Machine-learning estimates, not calculations

wurtzite GaN (P63mc), Si on Ga's site next to interstitial vanadium (V, which isn't a vacancy) by ML-DFT-HSE06 -> association energy (Si_{Ga}[+] + vanadium_{i}[3+] ⇌ (Si_{Ga}–vanadium_{i})[4+], energy released on pairing) -1.39 eV
silicon, nearest-neighbor pair of a cobalt interstitial and sulfur replacing a silicon atom by surrogate HSE06 -> binding energy (positive if they attract) (S_Si(0) + Co_i(+1) → S_Si–Co_i(+1)) 0.9 eV
InGaZnO4 (P2/m), Nb_In-P_O complex, an ordered alloy by ML-predicted HSE06 -> binding energy with pair and constituents neutral 1.93 eV
low quartz (SiO2), Hf on Si's site next to Na on Si's site by ML-estimated HSE06 -> pair binding energy at total charge -1 1.41 eV
monoclinic HfO2, nearest-neighbour configuration of a single Y atom replacing Hf and In at a site normally held by Hf by estimated HSE06 -> energy lowering upon pairing, In_Hf(-1) + Y_Hf(-1) → In_Hf–Y_Hf(-2) -0.15 eV
theta-Al2O3 (C2/m), Lu_Al-S_O complex by ML-estimated HSE06 -> binding energy (attraction positive) for Lu_Al(0) + S_O(+2) → Lu_Al–S_O(+2) 0.55 eV
beta-Si3N4, one Te atom in place of a host N atom adjacent to a single Si vacancy by estimated HSE06 -> binding energy (positive if they attract) (Te_N(+1) + v_Si(0) → Te_N–v_Si(+1)) 6.25 eV
zinc-blende SiC, complex of Re replacing a Si atom and a H atom at an interstitial site by surrogate HSE06 -> stabilization energy of the pair in Re_Si(0) + H_i(+1) → Re_Si–H_i(+1) 1.3 eV
β-Ga2O3, nearest-neighbour pair of a single Cl atom replacing O and the Be interstitial by surrogate HSE06 -> fixed-charge binding energy (q = +3) -0.77 eV
C (Fd-3m), single Ge atom replacing C next to an interstitial Li atom by surrogate HSE06 -> binding energy (positive if they attract) (Ge_C(0) + Li_i(+1) → Ge_C–Li_i(+1)) 0.27 eV
bixbyite In2O3, nearest-neighbour pair of substitutional W on the In site and the Ba-on-In substitution by estimated HSE06 -> binding energy with the Fermi level at the conduction band's bottom 1.31 eV
bulk 2H-WS2, one P atom in place of a host W atom and the La_W substitutional defect on neighbouring sites by ML-predicted HSE06 -> binding energy evaluated at the valence band's top 1.18 eV
bulk 2H-MoS2, one Hf atom in place of a host Mo atom and a single O interstitial on neighbouring sites by estimated HSE06 -> E_B (neutral) 0.48 eV
zinc-blende ZnS, Ag_Zn substitution next to Ge replacing a Zn atom by ML-HSE06 -> complex binding energy with E_F at the conduction band's bottom 0.22 eV
zinc-blende GaAs, Nb_Ga substitutional defect and the Sb-on-Ga substitution on neighbouring sites by ML-estimated HSE06 -> binding energy with the Fermi level at mid-gap 0.1 eV
2H-WSe2 (P63/mmc), Br occupying one Se site as a nearest neighbour of Zn at a site normally held by W by ML-predicted HSE06 -> binding energy of the neutral pair 2.04 eV